Machine-learning estimates, not calculations

formula & theory & remark & result \\
\hline
β-Mn-type Mo3Al2C(110) on a hexagonal TaSi2(10-10) substrate & ML-r2SCAN+rVV10 & - & work per unit area to separate the interface into two free surfaces 4 J/m² \\
Ti(0001) on Si3N4(10−10) (β-silicon nitride structure) & ML-r2SCAN+rVV10 & this method failed its lab check & reversible work per unit area to separate the interface into two free surfaces 4 J/m² \\
R-3m Ge4As2Te7(0001) on Fm-3m Li3Sb(111) & ML-r2SCAN+rVV10 & - & work per unit area to separate the interface into two free surfaces 0.5 J/m² \\
P4/mmm Ba2Nb5O9(001) on P-6m2 MoC(10-10) & ML-r2SCAN+rVV10 & - & work per unit area to separate the interface into two free surfaces 3.1 J/m² \\